crystal & symmetry & system & functional & remark & result \\
\hline
amorphous Ba₀.₃₈La₀.₃Si₀.₂₁Ta₀.₁₁O₁.₅₂₅ & - & - & ML-r2SCAN with HSE06's shift & a learned potential made the glass; this method failed a lab check & estimated Tauc gap energy ET 5.22 eV \\
CuPtTeO₆ & P312 & - & ML-HSE06 & - & high-frequency relative permittivity 5.43 \\
Ti₂MnO₆ & P4₂/mnm & - & ML-G0W0 with spin-orbit coupling & - & estimated energy gap 2.23 eV \\
junction between Ga₀.₃₇₅In₀.₆₂₅P and Al₀.₈₇₅In₀.₁₂₅As on MgS₀.₅Se₀.₅(110) & - & - & ML-HSE06 with spin–orbit coupling & this method failed a lab check & barrier height for holes going from In₀.₆₂₅Ga₀.₃₇₅P to In₀.₁₂₅Al₀.₈₇₅As 0.01 eV \\
crystalline NbVC₂/a-HfSiO₄, with 2 O/nm² at the interface & - & - & ML-r2SCAN & a learned potential made the glass & unrelaxed Wad 1.59 J/m2 \\
Ag2InGaTe4 & I-4 & Zn on In's site & ML-DD-RSH-CAM & further charges may be stable & charge-state transition level (0/-) referenced to the VBM 0.01 eV \\
Ni3B on Ge(001) & - & - & ML-r2SCAN & - & interface energy E_int 0.82 J/m2 \\
InRb3 & P42/mnm & - & ML-r2SCAN & - & E_form -0.07 eV atom⁻¹ \\
P6₃/mmc Tm (0001) on Fddd Sc₂Te₃ (001) & - & - & ML-r2SCAN+rVV10 & this method failed a lab check & work of separation 1.74 J/m2 \\
amorphous Al₀.₅₆P₀.₄₄O₁.₉₄ & - & - & ML-r2SCAN+rVV10 & a learned potential made the glass & formation energy E_f -2.84 eV atom⁻¹ \\
amorphous Si₀.₉Mg₀.₁O₁.₉ & - & - & ML-r2SCAN & a learned potential made the glass & estimated band gap including tail states 4.81 eV \\
NbB₂/CdSe (0001) metal-semiconductor junction & - & - & ML-r2SCAN with HSE06 band edges & this method failed a lab check & Schottky barrier height for electrons -0.39 eV \\
Cmcm DyCl₃ (001) on I4mm BaSrTi₂O₆ (110) [perovskite (100)] & - & - & ML-r2SCAN+rVV10 with HSE06 band edges & 4f levels left out & barrier height for holes going from DyCl₃ to BaSrTi₂O₆ -1.73 eV \\
Y₇SbI₂₄ & R3 & - & ML-r2SCAN+rVV10 & - & hole eff. mass 5.3 mₑ \\
Mg₇HgZn₅₆O₆₄ & Cm & (110) face, from the bulk band edges & ML-r2SCAN & - & ionization potential (IP) 6.05 eV \\
LaPdIn2 & Cmcm & In and Pd on each other's sites, charge: 0 & ML-r2SCAN & - & antisite pair formation energy (nearby sites) 0.82 eV \\